Values estimated by a neural network for real and hypothetical materials (not simulated directly).

ML-RPBE predicts that the (100) facet of zirconium rhodium germanide (ZrRh3Ge2) (C2/m, monoclinic) has a hydrogen adsorption energy calculated with the RPBE functional of -0.57 eV.
ML-r²SCAN predicts that calcium gadolinium oxide (Ca4GdO6) (R-3c, rhombohedral) has an incompressibility of 98 GPa.
ML-r²SCAN gives the Ga–La antisite pair in lanthanum thallium gallium telluride (LaTl9GaTe7) (Pnma, orthorhombic) (charge: 0) an energy cost of swapping two nearby atoms of 1.11 eV.
an ML model of a dielectric-dependent hybrid + SOC gives SrSn0.25Ti0.75O3/KTaO3 on LaAlO3(001) (remark: this method failed a lab check) a barrier height for holes going from SrSn0.25Ti0.75O3 to KTaO3 of 0.22 eV.